Output of a DFT surrogate for known or invented materials (not calculations)

Task: estimate the ML-r2SCAN with HSE06's shift result for non-crystalline SiCaTaO$_{x}$ (Si:Ca:Ta = 71:23:6) (remark: a learned potential made the glass; this method failed a lab check).
Answer: predicted Tauc gap energy E$_{T}$ 5.98 eV

Task: estimate the ML-r2SCAN with HSE06's shift result for amorphous Zr52Sr32Fe9Y7 oxide (remark: a learned potential made the glass; this method failed a lab check).
Answer: predicted Tauc gap energy E$_{T}$ 4.80 eV

Q: What does ML-r2SCAN with HSE06's shift give for amorphous Al42Zn23Si23P12 oxide (remark: a learned potential made the glass; this method failed a lab check)?
A: The predicted Tauc gap energy E$_{T}$ is 4.95 eV.

Q: What does ML-r2SCAN with HSE06's shift give for non-crystalline SiAlHfO$_{x}$ (Si:Al:Hf = 43:41:16) (remark: a learned potential made the glass; this method failed a lab check)?
A: The predicted Tauc gap energy E$_{T}$ is 6.18 eV.